Estimates from a network trained on simulations for real and hypothetical materials (not calculations).

[ML-r2SCANh] YbZnCl5 (C2/m): static dielectric constant = 6.48
[ML-DFT (r2SCAN)] Mg3NbGeN5 (Pna21): static dielectric constant = 9.9